Estimates, from a fitted model

For each compound: ML-estimated point of fusion [kelvins]; ML-estimated linear expansion coefficient [10⁻⁶ K⁻¹]; ML-estimated hardness [GPa]
Fm-3m Ga2Ta 1507 9.9 5.4
I3NiRb 875 31.1 0.87
P63mc MoP2Zn 1509 8.4 6.0
MnTb 1343 13.6 2.02
Be2HgSr 1157 16.6 3.96
O29Ru12 1408 7.0 11.8
SeSi 1113 10.1 2.38
CuI5MgRb 636 29.0 0.79
FeAsS4 912 15.1 2.50
Fddd Ba3F2Si 1394 17.8 2.49
La2Fe2O5 1952 11.8 6.0
I3Sc 1009 24.7 1.03
CeZn3 1232 16.5 2.76
Cl2Sb 472 29.5 0.69
Ho5S3 2186 12.1 3.52
BeGeP2 1633 5.1 12.0